Crystal; Space group; System; Functional; Result
Sc₂Sn₄O₁₁; C2/c, #15; T = 300 K; ML-r²SCAN; lattice thermal conductivity κ_l in the absence of isotopic disorder 4.6 W/m·K
In₅As₃Te₃; Cm, #8; temperature: 300; ML-r2SCAN+rVV10; directionally averaged lattice thermal conductivity κ_l at 300 K for a monoisotopic composition (Peierls–Boltzmann equation, r2SCAN) 3.8 W/m·K